compound, symmetry, system, method, remark, result
Fr2GaO2(OH)2·5H2O, "P2_1, No. 4", -, ML-r2SCAN+rVV10, -, electron effective mass 0.45 electron masses
GePt2S3, "P-3m1, No. 164", -, ML-HSE06, -, estimated band gap 0.00 eV
LiV2Te4, Imma, (110) surface, ML-r2SCAN, -, work function 5.06 eV
Co3Fe2H3Ni3Rh3, "R3m, No. 160", -, ML-r2SCAN, -, phonon-limited resistivity at 300 K 13.3 μΩ cm
CaIO9PtSe, "P312, No. 149", -, ML-r2SCAN, -, hole mass 8.6 m_e
Mn4BeNbMoP3O16, P-1, -, ML-r2SCAN+U and HSE06, -, static dielectric constant 11.9
As3B3O17Sr3Zn2, "Cm, No. 8", -, ML-r2SCAN, -, electron effective mass 0.54 electron masses
ordered AgInTe0.5S1.5, "C2, No. 5", -, ML-HSE06, -, electronic permittivity 6.61
"PdTe2(0001) [P-3m1]/Dy2O3(110) [Ia-3] interface, lattice match 2", -, -, ML-r2SCAN+rVV10 with HSE06 band edges, this method failed a lab check; 4f levels left out, electron barrier 3.24 eV
amorphous Zr61La39 oxynitride with 37% N, -, -, ML-r2SCAN+rVV10, a learned potential made the glass, formation energy -2.91 eV/atom
β-(InxGa1−x)2O3 (x = 0.125)/β-(AlxGa1−x)2O3 (x = 0.375) heterojunction (substrate: β-Al1.5Ga0.5O3(−201)), -, -, an ML model of a dielectric-dependent hybrid + SOC, this method failed a lab check, electron barrier from the first layer into the second 0.79 eV
1L MoS2 covered by amorphous SixHf1−xO2 (x = 0.6), -, -, ML-r2SCAN with hybrid band edges, a learned potential made the glass; this method failed a lab check, electron barrier 2.66 eV